compound  symmetry  system  method  remark  result
triclinic Hf₂₆O₄₉Se₃  P1  -  ML-hybrid DFT (HSE06)  -  electronic permittivity 4.6
monoclinic RbTlAu₂S₂  C2/c  -  ML-r2SCAN+rVV10  -  hole mass 0.8 m_e
InGaAs₂(110) covered by Zr₅Pb₃  -  -  ML-DFT (r2SCAN)  -  interface energy -0.5 J/m²
hexagonal MoCo₂  P6₃/mmc  (10-11)-oriented surface  ML-DFT (r2SCAN)  -  work function 4.4 eV
Ba2Ti3Pt23  P4mm  (117) surface  ML-RPBE  -  adsorption energy of H by RPBE -0.6 eV
orthorhombic AuGaSe₂  Pna2₁  -  ML-hybrid DFT (HSE06)  -  static dielectric constant 11
cubic InP  F-43m  Rh_In, Δμ at the growth limit of lowest defect ΔHf  ML-r2SCAN+rVV10 with HSE06 band edges  further charges may be stable  formation energy with Fermi level in mid gap 2.6 eV
tetragonal Cd₄MgO₅  I-4  -  ML-DFT (r2SCAN)  -  formation energy -1.5 eV per atom